ML-HSE06 + SOC gives the interface of InAlP (In content 31.25%) with AlAsP (P content 18.75%), pseudomorphic on In0.6875Al0.3125P(001) (remark: this method failed a lab check) an E_v(first layer) - E_v(second layer) of -0.17 eV. ML-DFT (r2SCAN) gives Fr2Te4Ru3Rh (P2) a predicted band gap of 0.00 eV.